At the ML-r²SCAN with hybrid band edges level, amorphous Sn0.8Sc0.2O1.9 on GaN (remark: a learned potential made the glass; this method failed a lab check) shows a conduction band offset (Sn0.8Sc0.2O1.9 relative to GaN) of -0.77 eV.

At the ML-r²SCAN level, trigonal Ti2Zn2C (space group P-3m1) shows a r2SCAN plasma frequency of 3.99 eV.

According to ML-r²SCAN, hexagonal Pd2NiS (space group P63mc) has an unscreened plasma frequency of 2.55 eV.

At the ML-r²SCAN level, orthorhombic Sc5C3As (space group Cmcm) shows an enthalpy of formation of -0.84 eV per atom.

According to ML-r²SCAN, trigonal TiPt6Sc2 (space group P-3m1) has a bulk modulus K of 197 GPa.

According to ML-HSE, CaHgCdF6 (space group P-6) has an estimated band gap of 4.47 eV.

According to ML-r²SCAN+rVV10, hexagonal LaCuAs (space group P63/mmc) has an unscreened plasma frequency of 2.16 eV.

According to ML-r²SCAN, pyroxene NaMnGe2O6 has a hole effective mass of 3.9 m₀.